Calculated results with some random noise added

| compound | space group | system | theory | remark | result |
|---|---|---|---|---|---|
| wurtzite GaN | - | nearest-neighbour pair of one Be atom in an interstitial position and a single As atom replacing N | approximate HSE06 | the host may rearrange around As_N–Be_i(0) | E(+2/0) − E_VBM 3.42 eV |
| 4H-SiC | P63mc | single C interstitial adjacent to substitutional Sc on the Si site | approximate HSE06 | - | transition level above valence band (+1/0) 2.1 eV |
| crystalline InGaZnO4, with Ga and Zn ordered in rows | - | Ga on Zn's site next to a vacancy of In | approximate HSE06 | Ga_Zn–v_In can rearrange into a lower defect | binding energy of the complex formed via Ga_Zn(+1) + v_In(-3) → Ga_Zn–v_In(-2) 1 eV |
| hafnon, HfSiO4 | - | N on O's site next to Si on Hf's site | approximate HSE06 | - | binding energy of the +1 complex 2.04 eV |
| baddeleyite (ZrO2) | - | V_Zr vacancy paired with a H atom at an interstitial site | approximate HSE06 | the host may rearrange around v_Zr–H_i(0) | 0/-3 level, VBM-referenced 1.21 eV |
| HfO2 | P21/c | Ta on Hf moving with a neighbouring V_Hf in the -3 charge state, monoclinic | approximate r2SCAN | - | migration barrier (along [0 0 1]) 3.48 eV |
| hexagonal La2O3 | - | Hf atom occupying a La site next to a missing O atom | approximate HSE06 | - | complex binding energy, Hf_La(+1) + v_O(+2) → Hf_La–v_O(+3) 0.84 eV |
| GeO2 | P3121 | Cr interstitial with charge +3, α-quartz, unpaired electrons: 3 | approximate r2SCAN | - | activation energy for migration (along [0 0 1]) 1.1 eV |
| bulk 2H-WSe2 | - | first-neighbour pair formed by the P_Se substitutional defect and P on the Se sublattice | approximate HSE06 | P_Se–P_Se(-2) has its parts in two layers | binding energy with the Fermi level at the conduction band's bottom 0.01 eV |
| silicon | - | arsenic substituting for silicon next to a carbon atom at an interstitial site | approximate HSE06 | - | thermodynamic 0/-1 level above the valence band 0.45 eV |
| zinc-blende InP | - | first-neighbour pair formed by a single Sn atom replacing In and one C atom in place of a host P atom | approximate HSE06 | - | binding energy at E_F = the valence band's top 0.74 eV |
| hexagonal BN | - | nearest-neighbour pair of C at a site normally held by B and O occupying one N site | approximate HSE06 | - | 0/-1 level relative to the VBM 4.99 eV |
| wurtzite AlN | - | single Sc atom replacing Al immediately neighbouring Sc on the Al sublattice | approximate HSE06 | - | binding energy at E_F = the valence band's top 0.08 eV |
| beta-Si3N4 | P63/m | complex of Hf in place of one Si atom and substitutional Si on the N sublattice | approximate HSE06 | - | 0/-1 ionization level above the VBM 3.6 eV |
| Hf0.5Zr0.5O2 in hafnia's polar orthorhombic form, with Hf and Zr in alternate (001) planes | - | nearest-neighbor pair of La on the Zr site and C on the O site | approximate HSE06 | - | ε(-1/-3) − E_V 3.61 eV |
| diamond | - | Al_C-Si_C pair | approximate HSE06 | - | transition level above valence band (-1/-3) 4.97 eV |
| β-Ga2O3 | - | substitutional nitrogen on the oxygen sublattice beside aluminum replacing a gallium atom | approximate HSE06 | Al_Ga–N_O(+4) has rearranged away from the named sites; Al_Ga–N_O(+3) has rearranged away from the named sites; the host may rearrange around Al_Ga–N_O(+4) | +4/+3 ionization level above the VBM 1.22 eV |
| garnet Y3Al5O12 | - | diffusing He interstitials in charge state 0 | approximate HSE06 | - | migration barrier (along [1 -1 1]) 1.03 eV |
| W | Im-3m | substitutional Ag on the W sublattice diffusing with a W vacancy, bcc | approximate r2SCAN | - | long-range migration barrier (in all three dimensions) 1.79 eV |
| diamond-cubic Ge | - | interstitial fluorine | approximate HSE06 | - | ε(+1/-1) above the valence band maximum -0.19 eV |
| wurtzite BeO | - | V_O vacancy | approximate HSE06 | some electrons of v_O(-4) may be the host's own; v_O(-4) has rearranged away from the named sites; v_O(-4) may not be converged; the host may rearrange around v_O(-4) | -2/-4 level, VBM-referenced 8.87 eV |
| wurtzite ZnO | - | nearest-neighbour configuration of the N_O substitutional defect and the Mg-on-Zn substitution | approximate HSE06 | the host may rearrange around Mg_Zn–N_O(+3); the host may rearrange around N_O(+3) | complex binding energy for total charge +3 0.14 eV |
| fluorite CaF2 | - | single La atom replacing Ca paired with La substituting for Ca at nearest-neighbour distance | approximate HSE06 | the host may rearrange around La_Ca–La_Ca(-1) | 0/-1 level below the conduction band minimum 0.52 eV |
| C-type Sc2O3 | - | Al on Sc's site next to interstitial H | approximate HSE06 | Al_Sc–H_i(-1) is lower with its parts further apart | binding energy (positive if they attract) (Al_Sc(0) + H_i(-1) → Al_Sc–H_i(-1)) 0.06 eV |
| corundum (Al2O3) | - | complex of Ge at an Al site and Mg replacing an Al atom | approximate HSE06 | - | +1/0 transition level relative to the CBM (downward) 7.68 eV |
| zinc-blende BAs | - | As on B's site next to C on As's site | approximate HSE06 | As_B–C_As(0) can rearrange into a lower defect; As_B–C_As can rearrange into a lower defect | neutral-state association energy 3.19 eV |
| TiO2 | P42/mnm | migration of interstitial antimony, rutile, charge +5 | approximate r2SCAN | r2SCAN's barrier changed by -0.58 eV from the smaller supercell to the larger, so it may not be converged in the cell's size | migration barrier (within the (0 0 1) plane) 1.47 eV |
| zinc-blende ZnSe | - | N on the Se sublattice next to the Al_Zn substitutional defect | approximate HSE06 | - | binding energy at E_F = the conduction band's bottom 0.94 eV |
| α-quartz SiO2 | - | complex of a P atom occupying a Si site and a vacant O site | approximate HSE06 | P_Si–v_O(+3) may not be converged; the host may rearrange around P_Si–v_O(+2) | E(+3/+2) − E_VBM 0.91 eV |
| rock-salt MgO | - | first-neighbour pair formed by the F_O substitutional defect and a single Mg vacancy | approximate HSE06 | - | binding energy in the neutral charge state 6.25 eV |
| zinc-blende SiGe | - | one O atom in an interstitial position paired with one O atom in an interstitial position at nearest-neighbour distance, an ordered alloy | approximate HSE06 | - | neutral binding energy 0.77 eV |
| Si2N2O | Cmc21 | Ar interstitial, q = 0, orthorhombic | approximate r2SCAN | - | kinetic barrier to long-range diffusion (along [0 0 1]) 0.1 eV |